Rough figures, taken from calculations and perturbed at random.

Modelling N migration by the vacancy mechanism in ZrO2 (P21/c, monoclinic, on O's site, paired with a vacancy of O, charge -1) with approximate DFT-r2SCAN, one finds that the activation barrier for migration along the (1 0 0) plane (upper bound) is about 2.8 eV.
Q: What is the approximate DFT-HSE06 transition level ε(0/+1) measured down from the CBM for Si on B's site next to Si on B's site in BN (F-43m)? A: about 1.53 eV.
Note that the approximate r2SCAN+rVV10 unrelaxed separation energy per unit area for 1L-PdSe2 in contact with Ag(111) is about 0.4 J m⁻².
In the case of interstitial F (F_i) diffusion in ZrO2 (P21/c, monoclinic, charge state +1) (remark: The r2SCAN search in 96 sites also met a path whose top is at only about 1.8 eV; The lowest form's or the saddle's largest moves, in the smaller cell and then in HSE06, add up to over 0.8 Å, so HSE06's value is less sure; At the highest saddle the closed shell isn't the lowest electronic state; If the spin changes on the way, to 2 unpaired electrons, the barrier in r2SCAN could be as low as 1.91 eV), the upper limit of the migration energy for three-dimensional diffusion from approximate DFT-r2SCAN is 2.71 eV.
Entry for V_O-mediated F_O diffusion in HfSiO4 (I41/amd, zircon-type, charge state +3) (remark: The guest and the vacancy have formal charges of one sign, so they may repel, and be kept together only by the definition; The r2SCAN search in 324 sites also met a path whose top is at only about 1.7 eV): approximate DFT-HSE06 energy of the highest saddle point for an impurity jump = about 2.7 eV.
Note that the approximate DFT-r2SCAN E(d = 4.21 Å) − E(nearest pair) for q = +2 (lowest found) for the Sc-Al pair (Sc_Mg–Al_Mg) in MgO is about -0.25 eV.
Method: approximate DFT-r2SCAN; property: transition level ε(0/+1) measured from the VBM; structure: C on Al's site next to a vacancy of Al in alpha-Al2O3 (R-3c); value: 0.4 eV.
The approximate DFT-r2SCAN result for the activation barrier for migration along the (1 0 0) plane (upper bound) of Zr migration by the interstitial mechanism in Ga2O3 (C2/m, β-phase, charge +4) (remark: In r2SCAN a form with the displaced host atom further from the guest, or the host further rearranged, lies up to 0.2 eV below the lowest compact form) is 1.76 eV.
Q: What is the approximate r2SCAN+rVV10 with HSE06 band edges barrier height for holes going from InSe to Mo0.75W0.25Te2 for Mo0.75W0.25Te2 on InSe (remark: this method failed a lab check: barrier for holes)? A: about -1.40 eV.
As for interstitial Hf (Hf_i) diffusion in ZnS (F-43m, zinc-blende, charge state +2), the 3D migration energy barrier E_m with approximate DFT-r2SCAN comes out at 0.7 eV.
Method: approximate DFT-r2SCAN; property: complex binding energy (> 0 is attractive) for V_Te^{0} + H_i^{+1} → (V_Te-H_i)^{+1}; structure: the H-vacancy pair (H_i–V_Te) in ZnTe (remark: v_Te–H_i can rearrange into a lower defect; v_Te can rearrange into a lower defect); value: 2.1 eV.
Density functional theory with approximate DFT-r2SCAN puts the ΔE_seg (Si0.25Ge0.75 bulk → interface) for substitutional Al on Ge or Si sites at the Ge/Si0.25Ge0.75(001) interface (2D concentration of 1.59×10¹⁴ atoms per cm²) (remark: the alloy is an ordered stand-in) at -0.11 eV.
Modelling the vacancy-Sn pair (V_O–Sn_Si) in alpha-quartz SiO2 (P3221) with approximate DFT-r2SCAN, one finds that the complex binding energy (> 0 is attractive) for Sn_Si^{0} + V_O^{0} → (Sn_Si-V_O)^{0} is about 2.1 eV.
